Machine-learning estimates, not calculations

compound; space group; system; theory; remark; result
α-Al2O3; -; vacancy-assisted Cu on Al sites (with V_Al), q = -5; surrogate HSE06; -; migration barrier 2.21 eV
zinc-blende GaAs; F-43m; lutetium atom occupying a gallium site paired with a tin atom occupying a gallium site; surrogate HSE06; -; neutral-state association energy -0.02 eV
In0.5Ga0.5As, with In and Ga in alternate (001) planes (the real alloy is mostly random); -; vacancy on the In sublattice and the Mo-on-Ga substitution on neighbouring sites; ML-estimated HSE06; -; Fermi-level-dependent binding energy at mid-gap 0.53 eV
bulk 2H-MoS2; -; single Fe atom replacing Mo paired with Y on the Mo sublattice at nearest-neighbour distance; estimated HSE06; -; binding energy for Fe_Mo(0) + Y_Mo(-1) → Fe_Mo–Y_Mo(-1) 0.04 eV
HfZrO4; Pc; I_O-Ta_Zr complex, an ordered alloy; ML-estimated HSE06; -; fixed-charge binding energy (q = -1) 0.92 eV
cubic diamond (C); -; B replacing a C atom paired with Na on the C site; surrogate HSE06; shallow levels aren't counted; thermodynamic charge transition level (+1/0) from the valence band 1.24 eV
zinc-blende ZnS; F-43m; N at a S site beside substitutional C on the S sublattice; estimated HSE06; shallow levels aren't counted; E_C − ε(+1/-1) 2.24 eV
alpha-GaN; -; complex of Ti occupying one Ga site and the S_N substitutional defect at nearest-neighbour separation; ML-estimated HSE06; -; binding energy with pair and constituents neutral 0.29 eV